Estimated by a model fitted to DFT

We ran estimated r2SCAN+rVV10 on Fm-3m Al(100) on Cmce CoGe2(111) and found that its work of separation is 2.13 J/m2.
When the NbSb<sub>2</sub>(10-1) (C2/m)/YH<sub>2</sub>(111) (Fm-3m) interface is calculated with estimated r2SCAN+rVV10, the work of separation is 1.54 J/m2.
When Pb(001) deposited on Al-terminated 211 MAX-structured Nb<sub>2</sub>AlC(0001) is calculated with estimated r2SCAN+rVV10 (remark: this method has passed no lab check, and failed one on pairs that react), the work of separation is 1.52 J/m2.
We ran estimated r2SCAN+rVV10 on Fe(110) deposited on Ta-terminated 211 MAX-structured Ta<sub>2</sub>AlC(0001) (remark: this method has passed no lab check, and failed one on pairs that react) and found that its work of separation is 5.1 J/m2.
We ran estimated r2SCAN+rVV10 on the Cu<sub>3</sub>TaS<sub>4</sub>(100) (P-43m)/FeS<sub>2</sub>(100) (Pa-3) interface and found that its work of separation is 0.98 J/m2.
We ran estimated r2SCAN+rVV10 on the TaGe<sub>2</sub>(10-11) (P6<sub>2</sub>22)/Al(111) (Fm-3m) interface and found that its work of separation is 2.3 J/m2.
When the MoO<sub>2</sub>(010) (P2<sub>1</sub>/c)/TiGa<sub>3</sub>(101) (I4/mmm) interface is calculated with estimated r2SCAN+rVV10, the work of separation is 2.01 J/m2.
We ran estimated r2SCAN+rVV10 on the Cr<sub>3</sub>C(011) (Pnma)/Ru<sub>2</sub>Si(001) (Pnma) interface and found that its work of separation is 5.16 J/m2.
When the YSi<sub>2</sub>(101) (I4<sub>1</sub>/amd)/As<sub>2</sub>Te<sub>3</sub>(001) (C2/m) interface is calculated with estimated r2SCAN+rVV10 (remark: this method failed a lab check: work of separation), the work of separation is 1.33 J/m2.
When P-3m1 TiSe2(0001) on C2/m MgV2O6(001) is calculated with estimated r2SCAN+rVV10 (remark: this method failed a lab check: work of separation), the work of separation is 0.25 J/m2.
We ran estimated r2SCAN+rVV10 on the Mg<sub>2</sub>Ge(111) (Fm-3m)/LaYO<sub>3</sub>(110) (Pnma) interface and found that its work of separation is 1.17 J/m2.
We ran estimated r2SCAN+rVV10 on the V(100) (Im-3m)/FeAl<sub>3</sub>Si<sub>2</sub>(100) (Pbcn) interface and found that its work of separation is 4.07 J/m2.
When the Mg<sub>2</sub>NF(101) (I4<sub>1</sub>/amd)/PbI<sub>2</sub>(0001) (P6<sub>3</sub>mc) [4H polytype] interface is calculated with estimated r2SCAN+rVV10, the work of separation is 0.32 J/m2.
We ran estimated r2SCAN+rVV10 on the BaAg<sub>5</sub>(0001) (P6/mmm)/Fe(100) (Im-3m) interface and found that its work of separation is 2.07 J/m2.
We ran estimated r2SCAN+rVV10 on I4/mmm Sm2O2Te(101) on R-3m MgAl2Se4(0001) and found that its work of separation is 0.37 J/m2.
When the PdSb<sub>2</sub>(100) (Pa-3)/ZnS(110) (F-43m) interface is calculated with estimated r2SCAN+rVV10 (remark: this method failed a lab check: work of separation), the work of separation is 0.46 J/m2.
When the WSi<sub>2</sub>(001) (I4/mmm)/PaAs<sub>2</sub>(001) (P4/nmm) interface is calculated with estimated r2SCAN+rVV10, the work of separation is 1.71 J/m2.
When the Mo<sub>2</sub>GaC(0001) (P6<sub>3</sub>/mmc)/InGaN<sub>2</sub>(100) (Pmc2<sub>1</sub>) [wurtzite (11-20)] interface is calculated with estimated r2SCAN+rVV10 (remark: this method failed a lab check: work of separation), the work of separation is 3.55 J/m2.
When the TiRu(110) (Pm-3m)/ZnO(0001)A (P6<sub>3</sub>mc) interface is calculated with estimated r2SCAN+rVV10 (remark: this method failed a lab check: work of separation), the work of separation is 3.12 J/m2.
When Al(111) deposited on B-terminated aluminium diboride-structured YB<sub>2</sub>(0001) is calculated with estimated r2SCAN+rVV10 (remark: this method has passed no lab check, and failed one on pairs that react), the work of separation is 3.79 J/m2.
When the TeO<sub>3</sub>(0001) (R-3c)/Se(10-10) (P3<sub>1</sub>21) interface is calculated with estimated r2SCAN+rVV10, the work of separation is 1.55 J/m2.
When the Sb(0001) (R-3m)/NiB(111) (Cmcm) interface is calculated with estimated r2SCAN+rVV10, the work of separation is 1 J/m2.
We ran estimated r2SCAN+rVV10 on Pm-3m ScPt(110) on P4132 Ta3Al2C(110) and found that its work of separation is 3.31 J/m2.
When the TaAs(103) (I4<sub>1</sub>md)/GeF<sub>2</sub>(100) (P2<sub>1</sub>2<sub>1</sub>2<sub>1</sub>) interface is calculated with estimated r2SCAN+rVV10 (remark: this method failed a lab check: work of separation), the work of separation is 0.69 J/m2.
We ran estimated r2SCAN+rVV10 on the PrPt<sub>2</sub>(110) (Fd-3m)/LaScO<sub>3</sub>(100) (Pnma) interface (remark: this method failed a lab check: work of separation) and found that its work of separation is 1.8 J/m2.
When Pnma SrNbO3(100) on F-43m ZnSe(110) is calculated with estimated r2SCAN+rVV10 (remark: this method failed a lab check: work of separation), the work of separation is 1.03 J/m2.
When the SrHg(110) (Pm-3m)/InGaO<sub>3</sub>(11-20) (P6<sub>3</sub>/mmc) interface is calculated with estimated r2SCAN+rVV10 (remark: this method failed a lab check: work of separation), the work of separation is 2.24 J/m2.
We ran estimated r2SCAN+rVV10 on Pm-3m LaCd(110) on P63/mmc Zn(0001) and found that its work of separation is 1.77 J/m2.
We ran estimated r2SCAN+rVV10 on the Co<sub>2</sub>Si(100) (Pnma)/CaMg<sub>2</sub>N<sub>2</sub>(10-11) (P-3m1) interface (remark: this method failed a lab check: work of separation) and found that its work of separation is 2.58 J/m2.
We ran estimated r2SCAN+rVV10 on the Al(100) (Fm-3m)/Cu<sub>2</sub>ZnGeTe<sub>4</sub>(001) (I-4) interface (remark: this method failed a lab check: work of separation) and found that its work of separation is 1.11 J/m2.
We ran estimated r2SCAN+rVV10 on R-3m Pt3Te4(0001) on Immm K2PtS2(011) (remark: this method failed a lab check: work of separation) and found that its work of separation is 0.41 J/m2.
When the SrCaSn(100) (Pnma)/HgI<sub>2</sub>(001) (P4<sub>2</sub>/nmc) interface is calculated with estimated r2SCAN+rVV10, the work of separation is 1.43 J/m2.